Ba2GaSbAu2 [R-3m] / ML-r2SCAN+rVV10 / net magnetic moment μ: 0.000 Bohr magnetons per atom
GeZn₄ [No. 87] / ML-r²SCAN / reflectivity for light of wavelength 550 nm: 78.4 %
Li₂NiGeRuS₆ [No. 7] / ML-r2SCAN and HSE06 / elastic stiffness constant C13: 35 GPa
Ac₂AlVO₆ [No. 14] / ML-r2SCAN+U shifted to the HSE06 gap / n at 589 nm: 2.09
BaRh₂Ga₂ [No. 139] / ML-r²SCAN / reflectivity for light of wavelength 633 nm: 53.6 %
CsYSiS₄ [No. 19] / ML-r2SCAN+rVV10 shifted to the HSE06 gap / index of refraction for c-polarized light (589 nm): 2.18
Sr₄Ru₄O₁₁ [No. 1] / ML-r²SCAN / magnetic energy difference ΔE = E_other − EFM (lowest-energy other order): 7 meV per magnetic atom
TlPdVBr₆ [No. 163] / ML-r2SCAN+U+rVV10 shifted to the HSE06 gap / α_direct at λ = 589 nm: 10.3 per μm